A fitted model's guesses:

Within ML-r²SCAN, the (001) surface of Ti2Ga3Al3 in P-4m2 is found to have a surface formation energy of 1.55 J/m2.
melt-quenched amorphous SiTaOxNy (Si:Ta = 69:31, O:N = 61:39) was studied in an ML model of a learned potential, where its dens. equals 4.41 g/cm^3.
Within ML-r2SCAN+rVV10, CsTe2 in Pmma is found to have a heat of formation of -0.76 eV per atom.
Within ML-r2SCAN+U and HSE06, CsFeCl3·2H2O in Pcca is found to have a high-frequency dielectric constant of 2.66.
Li2Te2O7 in #6 was studied in ML-r2SCANh, where its static εr equals 11.3.
Within ML-r2SCAN+rVV10 with HSE06 band edges, KZnF3 (100) contacted by MoP (0001) (remark: this method failed a lab check) is found to have a φBn of 2.05 eV.
Within ML-r²SCAN, ErAs deposited on InAlAs2 (110) is found to have an interface energy of 0.73 J/m2.
Ca2Cu5Al5 in #65 was studied in ML-r²SCAN, where its predicted bandgap equals 0.00 eV.
The (100) surface of KSbSSe in #14 was studied in ML-r2SCAN+rVV10, where its IP equals 5.16 eV.
Within ML-r2SCAN+rVV10, a film of CuPd (110) on rock salt-type ZrN (110) (remark: this method failed a lab check) is found to have an ideal work of separation of 3.33 J/m2.
Within ML-r²SCAN, Ag2ZnO2 in #6 is found to have a shear modulus μ of 17.7 GPa.
Ba3Sm2O6 in R-3c was studied in ML-r²SCAN, where its r2SCAN-calculated ε_inf equals 4.05.
MnVRu in Im-3m was studied in ML-r²SCAN, where its bulk modulus B equals 182 GPa.
Ni7TiO16 in #164 was studied in ML-PBEsol+U, where its high-frequency dielectric constant equals 10.5.
Within ML-r²SCAN, Sc7Zn2Te2 in #12 is found to have a bulk modulus B of 69 GPa.
melt-quenched amorphous Ta0.49Y0.27La0.24O1.99 was studied in ML-r2SCAN with HSE06's shift (remark: a learned potential made the glass; this method failed a lab check), where its predicted Eg (Tauc) equals 5.03 eV.